Within ML-r²SCAN+rVV10, the (110) surface of K2AgSbF6 (Fm-3m) is found to have an ionization potential of 5.57 eV.